Properties predicted by machine learning for known or invented materials.

AlS [P-62c], Al vacancy; ML-r2SCAN with HSE06 band edges (remark: further charges may be stable); transition level above valence band (0/-1): 0.58 eV
PtPd3Te8 [C2/m, No. 12]; ML-r2SCAN meta-GGA; phonon-limited resistivity at 300 K: 28.9 μΩ cm
Au3Cu2La2 [P2/m, No. 10]; ML-HSE06 hybrid DFT; estimated band gap: 0.00 eV
bilayer TiSiTe; ML-r2SCAN+rVV10 (remark: this method failed a lab check); work of separation: 0.459 J/m²